Machine-learning estimates, not calculations

4H-silicon carbide, Sb incorporated on the Si sublattice next to Sb incorporated on the C sublattice
functional: ML-predicted HSE06
E$_{bind}$ (Sb$_{\mathrm{C}}$ (q = +1) + Sb$_{\mathrm{Si}}$ (q = +1) -> (Sb$_{\mathrm{C}}$–Sb$_{\mathrm{Si}}$) (q = +2), isolated defects minus complex): -0.84 eV